| Crystal | Theory | Remark | Static dielectric constant |
|---|---|---|---|
| Sn₀.₇₆Zn₀.₁₄Hf₀.₁O₁.₈₆ glass | ML-r²SCAN | a learned potential made the glass | 15 |
| Ba₀.₂₂Ga₀.₁₅Te₀.₅Se₀.₁₃ glass | ML-r²SCAN | a learned potential made the glass | 20 |
| amorphous Al68Si32 oxynitride with 16% N | ML-r²SCAN | a learned potential made the glass | 8 |
| B₀.₇₄La₀.₂₃Ti₀.₀₃O₁.₅₁₅ glass | ML-r²SCAN | a learned potential made the glass | 9 |
| Si₀.₆₉Nb₀.₂₅La₀.₀₆O₂.₀₉₅ glass | ML-r²SCAN | a learned potential made the glass | 7.0 |
| amorphous Si24In24Te52 | ML-r²SCAN | a learned potential made the glass | 18 |
| Si₀.₅₁B₀.₂₇Y₀.₂₂O₁.₇₅₅ glass | ML-r²SCAN | a learned potential made the glass | 6.5 |
| LaSrAlOxNy glass (La:Sr:Al = 46:35:19, O:N = 50:50) | ML-r²SCAN | a learned potential made the glass | 22 |
| Si₀.₇₉Te₀.₂₁O₂ glass | ML-r²SCAN | a learned potential made the glass | 5.6 |
| amorphous Ni51Bi26Hf12Te11 oxide | ML-r²SCAN | a learned potential made the glass | 19 |
| melt-quenched amorphous tin zinc scandium magnesium oxide (Zn/(Sn+Zn+Sc+Mg) = 0.28, Sc/(Sn+Zn+Sc+Mg) = 0.16, Mg/(Sn+Zn+Sc+Mg) = 0.05) | ML-r²SCAN | a learned potential made the glass | 15 |
| amorphous As70Lu30 oxide | ML-r²SCAN | a learned potential made the glass | 10 |